Machine-learning estimates, not calculations

[estimated r2SCAN+rVV10] cubic ZrRu(111) on top of tetragonal Ag₂BaGeS₄(100) (remark: this method failed a lab check: work of separation): work of separation = 2.46 J/m²
[estimated r2SCAN+rVV10] P63/mmc Sm(0001) on Fm-3m SnF3(100) (remark: this method failed a lab check: work of separation): work of separation = 3.63 J/m²
[estimated r2SCAN+rVV10] rhombohedral ZnGeO₃(0001) on top of cubic Li₂Se(111): work of separation = 1.22 J/m²
[estimated r2SCAN+rVV10] F-43m BeTe(111)A on P63mc CdBr2(0001) [4H polytype]: work of separation = 0.29 J/m²
[estimated r2SCAN+rVV10] TiSi₂(010) (Fddd) on top of cubic YZn(100): work of separation = 3.08 J/m²
[estimated r2SCAN+rVV10] MAX-phase Zr₂InN(0001) on top of orthorhombic Sr₂Ge(001) (remark: this method failed a lab check: work of separation): work of separation = 1.69 J/m²
[estimated r2SCAN+rVV10] I-4 Zr3Te(100) on R-3m NaHoS2(10-14) (remark: this method failed a lab check: work of separation): work of separation = 1.25 J/m²
[estimated r2SCAN+rVV10] hexagonal C(0001) on top of cubic SrCl₂(111) (remark: this method failed a lab check: work of separation): work of separation = 0.05 J/m²
[estimated r2SCAN+rVV10] hexagonal NiSb(10-11) on top of cubic CoCr₂O₄(100) (remark: this method failed a lab check: work of separation): work of separation = 1.83 J/m²
[estimated r2SCAN+rVV10] cubic LaB₆(111) on top of rhombohedral RbErO₂(0001) (remark: this method failed a lab check: work of separation): work of separation = 0.34 J/m²
[estimated r2SCAN+rVV10] tetragonal MoO₂(001) on top of B2 YAg(100): work of separation = 4.17 J/m²
[estimated r2SCAN+rVV10] kagome CoSn(10-10) on top of cubic C(111) (remark: this method failed a lab check: work of separation): work of separation = 4.5 J/m²